Neural-network predictions (not simulated directly):

Crystal, Space group, Theory, Width of the magnon spectrum [meV]
Ru2ZnMgS6, #186, ML-DFT (r2SCAN), 185